Approximate values: calculated results with some random noise added.

At the approximate HSE06+SOC level, the ΔE_seg (bulk reference) for Sn substituting for Ge in plane 1 at the interface of amorphous Ti0.62(Si,Ge)0.38 on Si0.5Ge0.5 (site 3, with 3 Ti, 1 Ge and 2 Si neighbors, sample 3) is 0.18 eV.
Note that the approximate HSE06 complex binding energy for neutral pair from neutral constituents (isolated defects minus complex) for the C(B)-C(B) complex in h-boron nitride is -0.61 eV.
Approximate PBE0 complex binding energy for In(Ga)^{0} + Zn(Ga)^{0} ⇌ (In(Ga)-Zn(Ga))^{0} (isolated defects minus complex) for the Zn(Ga)-In(Ga) complex in monoclinic gallia: about 0.14 eV.
System: V(Ti)-mediated Ni(Ti) diffusion in hcp titanium (P6_3/mmc, No. 194); functional: approximate r2SCAN; diffusion activation energy: 2.6 eV.
System: the Mg(In)-C(P) complex in InP (indium(III) phosphide); functional: approximate HSE06; complex binding energy for neutral pair from neutral constituents (isolated defects minus complex): 0.34 eV.
For the junction between Si and Si1−xGex (x = 0.375), strained to Si0.625Ge0.375 (001), we find the approximate HSE06+SOC band offset VBM(Si) − VBM(Si0.625Ge0.375) to be -0.15 eV.
Note that the approximate dielectric-dependent hybrid+SOC band offset VBM(KNbO3) − VBM(LaAl0.25In0.75O3) for the junction between KNbO3 and LaAlxIn1−xO3 (x = 0.25), strained to Ba0.5Pb0.5TiO3 (001) is about -0.1 eV.
This section concerns Cl on O's site next to Ta on Zr's site in monoclinic ZrO2 (P21/c), whose double donor level (1+/2+) above Ev in approximate HSE06 is about 3.9 eV.
